Machine-learning estimates, not calculations

With estimated r2SCAN+rVV10, we obtain for hexagonal Mo₂GaC (0001)/orthorhombic SrSn (111) an ideal work of separation (W_sep) of 2.61 J/m².

Calculations on R-3 Pd20Te7(11-20) on C2/c BiVO4(010) with estimated r2SCAN+rVV10 (remark: this method failed a lab check: work of separation) yield an ideal work of separation (W_sep) of 0.74 J/m².

Calculations on CoSi (110) (FeSi type) with an In (101) overlayer with estimated r2SCAN+rVV10 (remark: this method has passed no lab check, and failed one on pairs that react) yield a separation work of 1.6 J/m².

With estimated r2SCAN+rVV10, we obtain for cubic ZrIr₃ (111)/tetragonal In (101) an ideal work of separation (W_sep) of 2.92 J/m².

With estimated r2SCAN+rVV10, we obtain for P-3m1 TiSe2(0001) on Fd-3m Bi2Ru2O7(111) an ideal work of separation (W_sep) of 0.92 J/m².

Calculations on hexagonal Sr (101̄1)/tetragonal YSi₂ (001) with estimated r2SCAN+rVV10 yield an ideal work of separation (W_sep) of 1.77 J/m².

With estimated r2SCAN+rVV10, we obtain for orthorhombic Ir₂Si (100)/cubic ScSe (100) an ideal work of separation (W_sep) of 3.28 J/m².

With estimated r2SCAN+rVV10, we obtain for hexagonal V₂AlC (0001)/cubic TiTc (110) an ideal work of separation (W_sep) of 5.71 J/m².

Calculations on Y-terminated YB₂ (0001) (aluminium diboride type) with a Sb (0001) overlayer with estimated r2SCAN+rVV10 (remark: this method has passed no lab check, and failed one on pairs that react) yield a separation work of 1.47 J/m².

Calculations on P212121 BaGeO3(001) on P63mc MgTe(10-10) with estimated r2SCAN+rVV10 yield an ideal work of separation (W_sep) of 0.69 J/m².

With estimated r2SCAN+rVV10, we obtain for 6H SiC (0001)B/hexagonal WS₂ (0001) an ideal work of separation (W_sep) of 0.55 J/m².

Calculations on cubic Ti₃AlN (100)/cubic Na₂Se (111) with estimated r2SCAN+rVV10 (remark: this method failed a lab check: work of separation) yield an ideal work of separation (W_sep) of 0.6 J/m².